Ta3V2Ga3 [P63/mcm], (11-24) surface by ML-DFT (r2SCAN) -> surface energy 2.49 J/m2
Al(111) on SrO2(001) by ML-r2SCAN+rVV10 with HSE06 band edges (remark: this method failed a lab check) -> electron barrier 2.33 eV
Eu3Dy2Mn15Si12 [No. 164] by ML-DFT (r2SCAN) -> energy of formation -0.46 eV/atom
Sc3HfAs4 [Cmmm] by ML-DFT (r2SCAN) -> plasma frequency 4.16 eV
amorphous As70Y30 oxynitride with 27% N by ML-DFT (r2SCAN) (remark: a learned potential made the glass) -> formation energy -1.99 eV/atom
K3VO3S [P21/m] by ML-hybrid DFT (HSE06) -> predicted band gap 4.39 eV
EuAmHf3Al2O10 [No. 38], (124) face by ML-DFT (r2SCAN) -> work function 3.02 eV
Hf5Ge3/AlN(10-10) Schottky contact by ML-r2SCAN with HSE06 band edges (remark: this method failed a lab check) -> electron barrier 2.38 eV